Estimates for ideal, clean interfaces

* tetragonal TaMoN(001)/hexagonal MoP(101̄0): estimated r2SCAN+rVV10 work of separation 1.89 J/m²
* P-3m1 Zr5Te6(11-20) on Pm-3n V3Sb(100): estimated r2SCAN+rVV10 work of separation 2.61 J/m²
* cubic Ag(100)/cubic AuZn(100): estimated r2SCAN+rVV10 work of separation 2.23 J/m²
* tetragonal Si₃Ge(112) [diamond structure (110)]/monoclinic LaNbO₄(010): estimated r2SCAN+rVV10 work of separation 0.76 J/m²
* cubic Pd₃Sn(100)/cubic PbSe(100): estimated r2SCAN+rVV10 (remark: this method failed a lab check: work of separation) work of separation 1.83 J/m²
* 4H SiC(0001)A/hexagonal GaN(0001)B: estimated r2SCAN+rVV10 work of separation 6.49 J/m²
* hexagonal Pt₂Si₃(101̄0)/cubic ScPt₃(100): estimated r2SCAN+rVV10 work of separation 3.54 J/m²
* hexagonal Tc(101̄1)/tetragonal WSi₂(101): estimated r2SCAN+rVV10 work of separation 4.77 J/m²